Output of a DFT surrogate (not calculations)

We ran ML-GGA-PBEsol on a (131) slab of orthorhombic CuGe₃ (Cmcm) and found that its surface energy is 0.82 J/m2.